Properties predicted by machine learning for real and hypothetical materials.

formula & method & remark & result \\
\hline
Si$_{0.09375}$Ge$_{0.90625}$/AlAs$_{0.3125}$P$_{0.6875}$ heterojunction, strained to In$_{0.125}$Ga$_{0.875}$As (001) & ML-HSE06 + SOC & this method failed a lab check & electron barrier from the first layer into the second -0.26 eV \\
amorphous Si$_{0.53}$La$_{0.35}$Sc$_{0.12}$O$_{1.28}$N$_{0.32}$ & an ML model of a learned potential & - & density 4.29 g/cm³ \\